{"compound": "amorphous B45Al29Mg20Si6 oxynitride with 25% N", "method": "ML-r2SCAN meta-GGA", "remark": "a learned potential made the glass", "static dielectric constant": 6.89}